| Formula | Symmetry | Theory | Resistivity ρ at 300 K [μΩ·cm] |
|---|---|---|---|
| TlTa₂Zr | P4/nmm, #129 | ML-r2SCAN meta-GGA | 50 |
| Y2Ir2Zn | Immm | ML-r2SCAN meta-GGA | 31 |
| Ba16MgIn4Ga | C2 | ML-r2SCAN meta-GGA | 215 |
| AuPd₂ | I4/mmm, #139 | ML-r2SCAN meta-GGA | 6 |
| Fe₂MgSb | Fm3̄m, #225 | ML-r2SCAN meta-GGA | 46 |
| Mn₂NbTi₂ | Cmcm, #63 | ML-r2SCAN meta-GGA | 22 |
| Cu₂ZnMn₂SrTe₃O₃ | P2₁/m, #11 | ML-r2SCAN meta-GGA | 75 |
| ZrSc₂YN₄ | R3m, #160 | ML-r2SCAN meta-GGA | 18 |
| In₂GaRhSc₃Ge₂ | Amm2, #38 | ML-r2SCAN meta-GGA | 53 |
| LaTaBe4Ge4 | P4/mmm | ML-r2SCAN meta-GGA | 33 |
| ZrSc₁₅SrNaSi₁₈ | Amm2, #38 | ML-r2SCAN meta-GGA | 48 |
| AgIrLa₂ | P2₁/m, #11 | ML-DFT (PBEsol) | 43 |
| Mn₆Gd₂SeO₃ | P2/m, #10 | ML-r2SCAN meta-GGA | 100 |
| HgLa | Ccce, #68 | ML-DFT (PBEsol) | 65 |
| V₂CH | P3̄m1, #164 | ML-r2SCAN meta-GGA | 11 |
| CuMg₂Si | Amm2, #38 | ML-DFT (PBEsol) | 12 |
| Rh2Au | P-3 | ML-r2SCAN meta-GGA | 12 |
| Pd₅Li₂Si | Pbam, #55 | ML-PBEsol + spin-orbit coupling | 13 |
| PtTi3N2 | P63/mmc | ML-r2SCAN meta-GGA | 43 |
| InLa₂Te | Fm3̄m, #225 | ML-r2SCAN meta-GGA | 53 |
| ScB₂Mo₇AsRh₅ | R3, #146 | ML-r2SCAN meta-GGA | 112 |
| Al₃IrW₂ | P6₃/mmc, #194 | ML-r2SCAN meta-GGA | 27 |
| Zn₃Pt₄Ni | I4/mmm, #139 | ML-r2SCAN meta-GGA | 10 |
| Ga₁₀Zn₃Ti₉Mg₆Lu₆ | P3, #143 | ML-r2SCAN meta-GGA | 109 |
| CrAs₂ | P31m, #157 | ML-r2SCAN meta-GGA | 78 |
| WPt₄Ni₂Co | P1̄, #2 | ML-r2SCAN meta-GGA | 30 |
| TbSn2Ru2 | P-3m1 | ML-r2SCAN meta-GGA | 30 |
| NiAlTaCa₂SrBa | P4/mmm, #123 | ML-DFT (PBEsol) | 53 |
| BiRhSc | F4̄3m, #216 | ML-r2SCAN meta-GGA | 31 |
| L21 CrCo₂Si | - | ML-DFT (PBEsol) | 52 |
| Ni₃As | I4/mmm, #139 | ML-r2SCAN meta-GGA | 12 |
| YMn2P2S | Immm | ML-r2SCAN meta-GGA | 80 |